Estimates from a network trained on simulations for materials that may not exist:

[ML-DFT-r2SCAN] Ta₁₂ZnCo₃Ir₁₀ [#12]: width of hyperbolic range = 0.000 eV
[ML-r²SCAN+U shifted to the HSE06 gap] La₂CaGeO₆ [#14]: onset of direct absorption at 1 per μm = 6.35 eV
[ML-r²SCAN and HSE06] SrVIn3Bi3Se12 [Cc]: largest longitudinal d = 17.9 pC/N
[ML-DFT-r2SCAN] ThCo₅ [#74]: longitudinal sound speed = 4.49 km/s